Machine-learning estimates, not calculations

## HfO2, -4 state of substitutional C on the Hf sublattice diffusing with a Hf vacancy, monoclinic
estimated r2SCAN results
migration enthalpy: 2.11 eV